Rough figures, taken from calculations and perturbed at random

Within approximate hybrid DFT (HSE06), a pair made of silicon-site arsenic and a vacancy on the silicon sublattice (As_Si–V_Si) in zinc-blende Si0.5Ge0.5 [F-43m, no. 216] (ordered mixed crystal) (remark: As_Si–v_Si(0) can rearrange into a lower defect; As_Si–v_Si(-1) can rearrange into a lower defect) is found to have a transition level above valence band (0/-1) of 0.47 eV.
A pair made of hafnium-site aluminum and the hydrogen interstitial (Al_Hf–H_i) in ordered Hf0.5Zr0.5O2 [Pc, no. 7] (ordered mixed crystal) was studied in approximate hybrid DFT (HSE06), where its binding energy (positive if they attract) (Al_Hf(0) + H_i(+1) → Al_Hf–H_i(+1)) equals -0.32 eV.